Learned estimates of DFT results for materials that may not exist

formula, space group, system, theory, remark, result
Cd3Ti/a-ZrO2 gate stack, -, -, ML-DFT-r2SCAN, a learned potential made the glass, ideal work of separation with unrelaxed surfaces 1.64 J m⁻²
Ba23HgSi8O40, P4, -, ML-DFT-r2SCAN, -, predicted bandgap 3.00 eV
"Sr3Al/a-Al2O3 gate stack, interfacial oxygen 4.5 nm⁻²", -, -, ML-DFT-r2SCAN, a learned potential made the glass; this method failed a lab check, EWF 3.14 eV
ScRh3P2, C2/m, -, ML-DFT-r2SCAN, -, predicted bandgap 0.00 eV
Ga3CuSi3P2Se11, Pbca, -, ML-r2SCAN+rVV10, -, predicted bandgap 1.53 eV
chalcopyrite CaGeN2(110) on rhombohedral Ba2NF(10-14), -, -, ML-r2SCAN+rVV10, this method failed a lab check, interfacial work of separation 1.49 J m⁻²
Sr3Cd2Sn3, Cmcm, -, ML-DFT-r2SCAN, -, incompressibility 39.0 GPa
ZrAl3 contact to ZnSe(001), -, -, ML-r2SCAN with HSE06 band edges, this method failed a lab check, Ec − EF at the interface 0.76 eV
Ir2Si contact to Ge(111), -, -, ML-r2SCAN with HSE06 band edges, this method failed a lab check, Ec − EF at the interface 0.71 eV
TiAl2 contact to α-Ga2O3(0001), -, -, ML-DFT-r2SCAN, -, energy per unit interface area -3.07 J m⁻²
Ca2GeBiP, P21/m, O on P's site, ML-DFT-HSE06, further charges may be stable, trap level Et − Ev (+/0) 0.46 eV
Sn4Bi2Sb, R-3m, -, ML-r2SCAN+rVV10, -, predicted bandgap 0.00 eV
Zr, P63/mmc, dilute limit of Ga doping, ML-DFT-r2SCAN, -, enthalpy of solution from the pure element -0.88 eV
(100) MnFe4Ge4Ru3 surface, P1, -, ML-DFT-r2SCAN, -, surface energy γ 1.48 J m⁻²
HgCd2BeSe4, I-42m, -, ML-G0W0 with spin-orbit coupling, -, predicted bandgap 1.70 eV
Ti-Sn-O glass (cation ratio Ti:Sn = 86:14), -, -, ML-r2SCAN+rVV10, a learned potential made the glass, formation energy E_f -3.10 eV atom⁻¹
Tl2Se2S, P21/c, -, ML-r2SCAN+rVV10, -, G-modulus 8.4 GPa
monolayer PtSe2 on As(01-12), -, -, ML-r2SCAN+rVV10, -, work of separation without relaxation 0.37 J m⁻²
Ni4RuZn5, P4/mmm, -, ML-DFT-r2SCAN, -, predicted bandgap 0.00 eV
GaIr2AuS4, C2/m, -, ML-DFT-HSE06, -, predicted bandgap 1.32 eV
"Sb–Te–Se glass (18 at.% Sb, 77 at.% Te and 5 at.% Se)", -, -, ML-r2SCAN with HSE06's shift, a learned potential made the glass; this method failed a lab check, predicted Tauc gap energy ET 0.50 eV
GaAl2P3, Cc, "Co replacing Ga, in the growth environment that most promotes this defect", ML-r2SCAN with HSE06 band edges, further charges may be stable, formation energy with the Fermi level at midgap 1.50 eV
HfNi2Ga contact to c-BN(110), -, -, ML-r2SCAN with HSE06 band edges, this method failed a lab check, Ec − EF at the interface 2.89 eV
GaHfSbO6, P42nm, -, ML-DFT-r2SCAN, -, CBM effective mass 0.41 m₀
yttrium tungsten oxide glass (W/(Y+W) = 0.17), -, -, ML-r2SCAN+rVV10, a learned potential made the glass, elastic modulus 101 GPa
Ni2Sc2O5, P21/c, -, ML-r2SCAN+U+rVV10, -, E_f -2.67 eV atom⁻¹
tantalum in aluminum at 700 K, -, -, ML-DFT-r2SCAN, -, ΔG_seg at grain boundaries -0.31 eV
CaGa2P2, P63/mmc, -, "ML-HSE06 with spin-orbit coupling where it matters, over all directions", -, CBM effective mass 0.36 m₀
hafnium zirconium silicon oxide glass (Hf0.36Zr0.33Si0.31O2), -, -, ML-r2SCAN+rVV10, a learned potential made the glass, formation energy E_f -3.44 eV atom⁻¹
(01-1) Tl2Cd23Be5S30 surface, P1, -, ML-DFT-r2SCAN, -, surface energy γ 0.47 J m⁻²
tungsten trioxide glass, -, -, ML-r2SCAN+rVV10, a learned potential made the glass, elastic modulus 39.6 GPa
Rb2Ag4S3, C2/m, Ba replacing Rb, ML-r2SCAN with HSE06 band edges, further charges may be stable, trap level Et − Ev (+/0) 0.86 eV